According to ML-DFT (r2SCAN), the (100) surface of orthorhombic RbAgTe (Pmma) has a surface energy per unit area of 0.19 J m-2. At the ML-r2SCAN+rVV10 level, the (10-17) surface of rhombohedral K4BeSb2 (R-3m) shows a surface energy per unit area of 0.27 J m-2.